Calculated results with some random noise added

| compound | symmetry | system | method | binding energy (positive if they attract) (Al_Hf(-1) + Al_Hf(-1) → Al_Hf–Al_Hf(-2)) [eV] |
|---|---|---|---|---|
| HfO2 | Pca21 | Al on Hf's site next to Al on Hf's site | approximate HSE06 | 0.23 |